# A fitted model's guesses for possibly hypothetical materials (not calculations)

HfTi₂Nb₆Sc (R3̄m), (011̄2) facet | ML-r2SCAN | specific surface energy: 2.0 J/m^2
SrPd₄In₆ (P6̄m2), (101̄0) facet | ML-r2SCAN | specific surface energy: 0.9 J/m^2